Properties predicted by machine learning

| Crystal | Theory | Remark | Work of separation [J/m²] |
|---|---|---|---|
| 2L-SiAs$_{2}$ | ML-r2SCAN+rVV10 | this method failed a lab check | 0.291 |
| 2L-TcI$_{3}$ | ML-r2SCAN+rVV10 | this method failed a lab check | 0.237 |
| 2L-SiBi$_{2}$S$_{4}$ | ML-r2SCAN+rVV10 | this method failed a lab check | 0.272 |
| 2L-Ca$_{3}$Ge$_{2}$O$_{5}$(OH)$_{4}$ | ML-r2SCAN+rVV10 | this method failed a lab check | 0.396 |
| 2L-Sb$_{2}$TeSe$_{2}$ | ML-r2SCAN+rVV10 | this method failed a lab check | 0.311 |
| 2L-AsI$_{3}$ | ML-r2SCAN+rVV10 | this method failed a lab check | 0.209 |
| 2L-HfNCl | ML-r2SCAN+rVV10 | this method failed a lab check | 0.251 |
| bilayer Bi3I4 | ML-r2SCAN+rVV10 | this method failed a lab check | 0.221 |